Compound	Space group	Functional	Bulk modulus [GPa]
trigonal Hf<sub>3</sub>HgB<sub>5</sub>	P-3m1, No. 164	ML-r²SCAN	184
tetragonal TaNb<sub>2</sub>N<sub>3</sub>	P4/mmm, No. 123	ML-r²SCAN	341